A fitted model's guesses (not first-principles results):

With ML-DD-RSH-CAM, we obtain for Li at the Ca position (Li_Ca) in calcium oxide (CaO) (space group Fm-3m, no. 225) (remark: further charges may be stable) a (0/-1) level relative to the valence band maximum of 1.68 eV.
With ML-r2SCAN, we obtain for Pa2S5 (space group C2/c, no. 15) a hole effective mass of 0.70 m_e.